## CoPt3Si2 (P-4m2), (113) surface
ML-r2SCAN meta-GGA results
surface formation energy: 1.81 J/m^2

## Mn3Ir13 (Pm-3m), (210) surface plane
ML-r2SCAN meta-GGA results
surface formation energy: 2.81 J/m^2